Estimated by a model fitted to DFT

tetragonal TaP (101) covered by cubic Mo3Ge (111) by ML-estimated r2SCAN+rVV10 → work of separation 4.01 J m-2
P21/m TaSe3(10-2) on Fm-3m HoN(100) by ML-estimated r2SCAN+rVV10 (remark: this method failed a lab check: work of separation) → work of separation 0.68 J m-2
tetragonal K2MgH4 (001) covered by chalcopyrite MgGeP2 (001) by ML-estimated r2SCAN+rVV10 → work of separation 1.12 J m-2
α-W (110) covered by hexagonal PtSb (10-10) by ML-estimated r2SCAN+rVV10 → work of separation 2.79 J m-2
orthorhombic Pb3O4 (110) covered by cubic Ge (111) by ML-estimated r2SCAN+rVV10 → work of separation 1.04 J m-2
defect chalcopyrite ZnAl2Se4 (001) covered by stannite-type Ag2ZnSnS4 (001) by ML-estimated r2SCAN+rVV10 → work of separation 0.95 J m-2
Pnma TiSi(210) on P42/mnm MgTa2O6(101) by ML-estimated r2SCAN+rVV10 (remark: this method failed a lab check: work of separation) → work of separation 0.96 J m-2
K (110) bonded to B-ended rhenium diboride-structured ReB2 (0001) by ML-estimated r2SCAN+rVV10 (remark: this method has passed no lab check, and failed one on pairs that react) → work of separation 1.32 J m-2
hexagonal NbN (10-10) covered by orthorhombic YGe3 (010) by ML-estimated r2SCAN+rVV10 → work of separation 2.72 J m-2
P-6m2 WC(10-11) on P-62m Pd2Si(11-21) by ML-estimated r2SCAN+rVV10 → work of separation 3.35 J m-2
hexagonal YSF (0001) covered by B3 BeTe (111)A by ML-estimated r2SCAN+rVV10 → work of separation 1.63 J m-2
monoclinic MgV2O6 (10-1) covered by hexagonal Sr (10-10) by ML-estimated r2SCAN+rVV10 (remark: this method failed a lab check: work of separation) → work of separation 2.44 J m-2
orthorhombic CaTiO3 (001) covered by cementite-type Cr3C (011) by ML-estimated r2SCAN+rVV10 (remark: this method failed a lab check: work of separation) → work of separation 2.37 J m-2
orthorhombic V2C (110) covered by cubic Ir (110) by ML-estimated r2SCAN+rVV10 → work of separation 6.95 J m-2
face-centered cubic Au (111) covered by tetragonal Zr5Te4 (100) by ML-estimated r2SCAN+rVV10 → work of separation 1.45 J m-2
tetragonal ZrH2 (101) covered by tetragonal TaTe4 (100) by ML-estimated r2SCAN+rVV10 → work of separation 0.95 J m-2
t-ZrO2 (101) covered by tetragonal MoO2 (100) by ML-estimated r2SCAN+rVV10 (remark: this method failed a lab check: work of separation) → work of separation 0.89 J m-2
hexagonal close-packed Os (10-10) covered by bct In (001) by ML-estimated r2SCAN+rVV10 → work of separation 2.92 J m-2
La (111) bonded to rock salt-structured VC (001) by ML-estimated r2SCAN+rVV10 (remark: this method has passed no lab check, and failed one on pairs that react) → work of separation 2.49 J m-2
CaF2-type NiSi2 (111) covered by face-centered cubic Pd (110) by ML-estimated r2SCAN+rVV10 → work of separation 4.17 J m-2
orthorhombic SrSi6N8 (100) covered by tetragonal ScVO4 (110) by ML-estimated r2SCAN+rVV10 → work of separation 2.16 J m-2
Pm-3m PaIr3(100) on P42/mnm GeO2(100) by ML-estimated r2SCAN+rVV10 (remark: this method failed a lab check: work of separation) → work of separation 2.35 J m-2
face-centered cubic Ac (100) covered by bct In (101) by ML-estimated r2SCAN+rVV10 → work of separation 1.7 J m-2
P6/mmm YCo5(11-21) on Pnma Cr3C2(001) by ML-estimated r2SCAN+rVV10 → work of separation 4.1 J m-2
rhombohedral LaAlO3 (01-12) covered by B2 NdCd (110) by ML-estimated r2SCAN+rVV10 (remark: this method failed a lab check: work of separation) → work of separation 1.81 J m-2
Im-3m W(110) on P63/m Nb3S4(11-20) by ML-estimated r2SCAN+rVV10 → work of separation 2.29 J m-2
cubic AlAs (110) covered by hexagonal Ti2AlC (0001) by ML-estimated r2SCAN+rVV10 (remark: this method failed a lab check: work of separation) → work of separation 2.86 J m-2
cubic YN (100) covered by ε-Cu15Si4 (100) by ML-estimated r2SCAN+rVV10 (remark: this method failed a lab check: work of separation) → work of separation 1.94 J m-2
P4/nmm AcOCl(001) on Pnma SrH2(011) by ML-estimated r2SCAN+rVV10 → work of separation 0.37 J m-2
rhombohedral NaHoS2 (10-14) covered by rutile-type IrO2 (100) by ML-estimated r2SCAN+rVV10 (remark: this method failed a lab check: work of separation) → work of separation 1.21 J m-2
Im-3m W(111) on Fm-3m CaF2(110) by ML-estimated r2SCAN+rVV10 (remark: this method failed a lab check: work of separation) → work of separation 1.19 J m-2
cubic CdTe (110) covered by tetragonal TaP (101) by ML-estimated r2SCAN+rVV10 (remark: this method failed a lab check: work of separation) → work of separation 1.3 J m-2